Properties predicted by machine learning for possibly hypothetical materials:

α-zirconium nitride bromide, substitutional carbon impurity at the nitrogen site by an ML model of the study of a defect (r²SCAN+rVV10, against HSE06's band edges) (remark: further charges may be stable) -> defect's formation energy in mid-gap, under the growth that favours it 1.75 eV
rutile RuO2(100) contact on cubic PbS(100) by ML-r²SCAN+rVV10 with HSE06 band edges (remark: this method failed a lab check) -> electron barrier 0.41 eV
monoclinic Mg5Sr(NO3)(OH)7F4 [P2_1] by ML-HSE06 -> estimated band gap 4.93 eV
trigonal In3PS7 [P321], (0001)-oriented surface by ML-r²SCAN -> ionization energy 6.49 eV
Hf2Ga3/Cd2SeTe(110) by ML-r²SCAN with HSE06 band edges (remark: this method failed a lab check) -> electron barrier -0.21 eV
triclinic Fr4Ba6Np5Mo3O24 [P1] by ML-r²SCAN+U -> shear modulus 44.4 GPa
AgRuO4 [I41/a], neutral O vacancy, O-rich by ML-r²SCAN -> formation energy 1.29 eV
VSi2/3C-SiC(001) by ML-r²SCAN with HSE06 band edges (remark: this method failed a lab check) -> electron barrier 0.40 eV
triclinic BaZnTe3O11 [P-1] by ML-r²SCAN -> static dielectric constant 11.4
orthorhombic HoCr6Ge6 [Amm2], neutral holmium vacancy, at the Ho-rich extreme by ML-r²SCAN -> formation energy 3.40 eV
Zn0.9375Cd0.0625S0.375Se0.625–Ge0.4375Si0.5625 heterointerface, coherently strained to (110)-oriented Si0.40625Ge0.59375 by ML-HSE06 + SOC (remark: this method failed a lab check) -> hole barrier from the first layer into the second -1.28 eV
Fr2CaLa2NiH12 [P42/mnm] by ML-r²SCAN -> electronic permittivity by r2SCAN 4.25